trigonal Br2SSn2 [P-3m1]; ML-r2SCAN+rVV10; hole eff. mass 0.50 m_e
monoclinic AlBaNbO5 [C2/c]; ML-DFT (r2SCAN); hole eff. mass 2.93 m_e